Estimated by a model fitted to DFT

With ML-estimated r2SCAN+rVV10, we obtain for titanium disilicide (021) (Cmcm) deposited on thorium dioxide (111) (remark: this method failed a lab check: work of separation) a W_sep of 0.91 J m⁻². With ML-estimated r2SCAN+rVV10, we obtain for NbPd3(101) deposited on Nb5Te4(110) a W_sep of 2.41 J m⁻². With ML-estimated r2SCAN+rVV10, we obtain for NdCd(100) deposited on dinickel silicide (001) a W_sep of 3.64 J m⁻². Calculations on ScPt3(111) deposited on titanium trialuminide (112) with ML-estimated r2SCAN+rVV10 yield a W_sep of 4.39 J m⁻². Calculations on MnIr(112) deposited on indium tantalate (110) with ML-estimated r2SCAN+rVV10 (remark: this method failed a lab check: work of separation) yield a W_sep of 2.05 J m⁻². With ML-estimated r2SCAN+rVV10, we obtain for HfMo2(111) deposited on barium oxide (100) (remark: this method failed a lab check: work of separation) a W_sep of 1.89 J m⁻². Calculations on Nb2Se(001) deposited on MnGa(001) with ML-estimated r2SCAN+rVV10 yield a W_sep of 2.2 J m⁻². With ML-estimated r2SCAN+rVV10, we obtain for chromia(0001) deposited on sodium telluride (111) a W_sep of 1.54 J m⁻². Calculations on RuGe(110) deposited on InGaAs2(112) [zincblende (110)] with ML-estimated r2SCAN+rVV10 yield a W_sep of 1.27 J m⁻². Calculations on R-3 BaSnF6(11-20) on Fm-3m Mg2Sn(111) with ML-estimated r2SCAN+rVV10 yield a W_sep of 0.7 J m⁻². With ML-estimated r2SCAN+rVV10, we obtain for ruthenium(10-11) deposited on NdPdBi(110) (remark: this method failed a lab check: work of separation) a W_sep of 3.11 J m⁻². With ML-estimated r2SCAN+rVV10, we obtain for Fm-3m ThSe(100) on P6/mmm NbAu2(10-11) a W_sep of 2.3 J m⁻². Calculations on Cu3Au(100) deposited on iridium monosilicide (101) with ML-estimated r2SCAN+rVV10 yield a W_sep of 3.48 J m⁻². With ML-estimated r2SCAN+rVV10, we obtain for Fm-3m Pt(110) on Fm-3m Rb2O(110) (remark: this method failed a lab check: work of separation) a W_sep of 1.65 J m⁻². Calculations on P63/mmc Ti2GaN(0001) on P63/mmc TaS2(0001) with ML-estimated r2SCAN+rVV10 yield a W_sep of 3.38 J m⁻². Calculations on α-W(100) deposited on ε-GaSe(0001) with ML-estimated r2SCAN+rVV10 (remark: this method failed a lab check: work of separation) yield a W_sep of 1.49 J m⁻². With ML-estimated r2SCAN+rVV10, we obtain for P-6m2 WC(10-10) on Cmcm DyCl3(001) (remark: this method failed a lab check: work of separation) a W_sep of 0.22 J m⁻². With ML-estimated r2SCAN+rVV10, we obtain for Nb3Se4(10-10) deposited on aluminum arsenide (110) (remark: this method failed a lab check: work of separation) a W_sep of 0.93 J m⁻². With ML-estimated r2SCAN+rVV10, we obtain for niobium(110) deposited on RbO(013) (remark: this method failed a lab check: work of separation) a W_sep of 0.31 J m⁻². With ML-estimated r2SCAN+rVV10, we obtain for lanthanum tristannide (111) deposited on platinum digermanide (010) a W_sep of 1.68 J m⁻². With ML-estimated r2SCAN+rVV10, we obtain for Nb4N5(100) deposited on TaNi3(010) a W_sep of 3.26 J m⁻². Calculations on tungsten disilicide (110) deposited on YMg(110) with ML-estimated r2SCAN+rVV10 yield a W_sep of 2.98 J m⁻². Calculations on barium calcium tungstate (112) deposited on lanthanum lutetium oxide (100) with ML-estimated r2SCAN+rVV10 yield a W_sep of 2.48 J m⁻². With ML-estimated r2SCAN+rVV10, we obtain for Pa-3 RuS2(100) on Pnma GeS(100) a W_sep of 0.53 J m⁻². With ML-estimated r2SCAN+rVV10, we obtain for Ta2Ni(110) deposited on thorium diselenide (101) (remark: this method failed a lab check: work of separation) a W_sep of 2.38 J m⁻². With ML-estimated r2SCAN+rVV10, we obtain for molybdenum(110)/C40-structured tantalum disilicide (10−11) (remark: this method has passed no lab check, and failed one on pairs that react) a W_sep of 4.29 J m⁻². With ML-estimated r2SCAN+rVV10, we obtain for potassium bismuth sulfide (10-14) deposited on lanthanum scandate (111) a W_sep of 0.88 J m⁻². Calculations on P63/mmc Tm(0001) on P63/mmc Ta4AlC3(0001) with ML-estimated r2SCAN+rVV10 yield a W_sep of 3.55 J m⁻². With ML-estimated r2SCAN+rVV10, we obtain for Fm-3m Ag(100) on Pm-3m ScRh3(100) a W_sep of 3.02 J m⁻². Calculations on Fm-3m TiC(100) on Im-3m V(110) with ML-estimated r2SCAN+rVV10 yield a W_sep of 4.39 J m⁻². With ML-estimated r2SCAN+rVV10, we obtain for hafnium(0001) deposited on PtCoO2(0001) a W_sep of 7.49 J m⁻². With ML-estimated r2SCAN+rVV10, we obtain for ZrRh3(110) deposited on lanthanum copper oxysulfide (102) (remark: this method failed a lab check: work of separation) a W_sep of 2.04 J m⁻².